Rough figures, taken from calculations and perturbed at random

| Crystal | Case | Functional | Remark | Result |
|---|---|---|---|---|
| β-Ga2O3 | first-neighbour pair formed by the Ga vacancy and one Sn atom in place of a host Ga atom | approximate HSE06 | Sn_Ga–v_Ga can rearrange into a lower defect | 0/-2 charge-state transition energy above the VBM 1.45 eV |
| fluorite CaF2 | complex of La in place of one Ca atom and an Y atom occupying a Ca site | approximate HSE06 | - | +2/+1 level, VBM-referenced 8.34 eV |